Surrogate-model predictions for known or invented materials (not first-principles results):

| crystal | theory | remark | conduction band lineup (β-Al₀.₅In₀.₂₅Ga₁.₂₅O₃ measured from β-Al₁.₂₅In₀.₅Ga₀.₂₅O₃) [eV] |
|---|---|---|---|
| junction between β-Al₁.₂₅In₀.₅Ga₀.₂₅O₃ and β-Al₀.₅In₀.₂₅Ga₁.₂₅O₃, coherently strained to (010)-oriented β-Al₀.₇₅Ga₁.₂₅O₃ | an ML model of a dielectric-dependent hybrid + SOC | this method failed a lab check | -0.13 |